Machine-learning estimates, not calculations

Cmmm Ta5B6(010) on Pnma Ni2Si(100)
functional: ML-predicted r2SCAN+rVV10
work of separation: 5.19 J/m2

NaBr(100)/LaSeF(10-14) interface
functional: ML-predicted r2SCAN+rVV10
work of separation: 0.45 J/m2

Sr3SnO(110)/RbHoSe2(10-14) interface
functional: ML-predicted r2SCAN+rVV10
remark: this method failed a lab check: work of separation
work of separation: 0.75 J/m2

ZrNi3(0001)/Pt(111) interface
functional: ML-predicted r2SCAN+rVV10
work of separation: 4.56 J/m2

C2221 Y3TaO7(110) on Fm-3m CdF2(111)
functional: ML-predicted r2SCAN+rVV10
work of separation: 2.08 J/m2

P43212 ZnP2(001) on Fm-3m KCl(100)
functional: ML-predicted r2SCAN+rVV10
work of separation: 0.25 J/m2

P63/mmc Ti(0001) on Fd-3m LiGa(111)
functional: ML-predicted r2SCAN+rVV10
work of separation: 2.21 J/m2

TaNi2(001)/InGaAs2(100) [zincblende (110)] interface
functional: ML-predicted r2SCAN+rVV10
remark: this method failed a lab check: work of separation
work of separation: 2.68 J/m2

V2AlC(0001)/Ta5Si3(101) interface
functional: ML-predicted r2SCAN+rVV10
work of separation: 5.19 J/m2

Pmmn RuB2(001) on P63mc MgTe(10-10)
functional: ML-predicted r2SCAN+rVV10
remark: this method failed a lab check: work of separation
work of separation: 1.65 J/m2

TaAs(103)/AgYTe2(100) interface
functional: ML-predicted r2SCAN+rVV10
remark: this method failed a lab check: work of separation
work of separation: 0.63 J/m2

I4/mcm Pt3Ge(101) on P63/mmc Tc(0001)
functional: ML-predicted r2SCAN+rVV10
work of separation: 4.58 J/m2